Rough figures, taken from calculations and perturbed at random.

When Σ9(221) Co with C_i at both GB sites 1 and 3 is treated with approximate DFT-r2SCAN, the grain boundary segregation energy per defect is about -0.47 eV.
The value we adopt for the approximate DFT-r2SCAN E_m (3D) of diffusion of interstitial H in hcp Ti is 0.9 eV.
Approximate r2SCAN with HSE06 band edges predicts the hole barrier height for TaPd3/ZnO(10-10) (remark: this method failed its lab check) to be about 2.7 eV.
Method: approximate DFT-HSE06; property: transition level (+/-) below E_c; structure: N on O's site next to S on O's site in β-Ga2O3 (C2/m); value: 1.0 eV.
